Machine-learning estimates for known or invented materials (not simulated directly).

formula & symmetry & system & theory & remark & result \\
\hline
cubic TlBr & F-43m & (210) surface plane & ML-r2SCAN+rVV10 & - & E$_{surf}$ 0.2 J/m2 \\
monoclinic SrMgCu$_{3}$Ni$_{5}$As$_{6}$ & C2 & (221) surface plane & ML-PBEsol & - & E$_{surf}$ 0.9 J/m2 \\
amorphous silicon-arsenic-selenium-sulfur (11 at.% Si, 17 at.% As, 40 at.% Se and 32 at.% S) & - & - & ML-r2SCAN+D3 & a learned potential made the glass & estimated energy gap excluding band tails 2.0 eV \\
amorphous C60Si20H15N5 at 2.423 g/cm³ & - & - & ML-r2SCAN+rVV10 & a learned potential made the glass & Young's modulus E 205 GPa \\